# Predictions of a model fitted to DFT for known or invented materials

[ML-r²SCAN] LaThCo2Te (space group P63/mmc): degree of spin polarization of the current = 9 %
[ML-r²SCAN] HfCrC (space group P-62m, no. 189): degree of spin polarization of the current = -20 %